Estimates, from a fitted model

compound | ML-estimated energy of formation [eV/atom]
FeNi3Br8 is -0.73
europium(III) bromide is -2.03
Bi2Ni is -0.02
HfTa2 (space group P6/mmm, hexagonal) is -0.04
Sr0.05Ca0.95O is -3.28
ErCrGe4 is -0.37
Sm4Ge4PtO16 is -2.66
Ca0.15Sn3.858P2.92 (space group R-3m, rhombohedral) is -0.18
Hf0.1Zr0.9GeO4 is -2.91
LiSi2 is -0.12
YB is -0.55
Al5Ga2 is -0.03
Cs2MoBr4O14 is -0.60
Rb4V21S25 is -1.20
HZrN is -1.28
Cs3Ga13 is -0.20